Approximate values: calculated results with some random noise added.

According to approximate DFT-r2SCAN, the energy of vacancy formation for vacancy-mediated Ta diffusion on the Au sublattice in Au equals about 0.65 eV.
The approximate DFT-r2SCAN result for the energy of vacancy formation of Mo migration by the vacancy mechanism in Ta (Im-3m, bcc, on Ta's site, paired with a vacancy of Ta) is 2.99 eV.
Checked the approximate DFT-r2SCAN energy of vacancy formation for vacancy-mediated Ta diffusion on the Rh sublattice in Rh and got about 2.51 eV.
Note on vacancy-mediated Al diffusion on the Pt sublattice in Pt: energy of vacancy formation with approximate DFT-r2SCAN is 0.8 eV.
Within the approximate DFT-r2SCAN approximation, the energy of vacancy formation for vacancy-mediated Co diffusion on the W sublattice in W takes the value 4.00 eV.
In the approximate DFT-r2SCAN description of vacancy-mediated vanadium diffusion on the Al sublattice in Al, the energy of vacancy formation is 0.54 eV.
